ML-r2SCAN meta-GGA predicts that rhombohedral AgAl2InMg4 (R-3m, No. 166) has a ratio of bulk modulus to shear modulus of 2.6.
ML-r2SCAN meta-GGA predicts that monoclinic S2SbV3Y6 (C2/m, No. 12) has a ratio of bulk modulus to shear modulus of 1.7.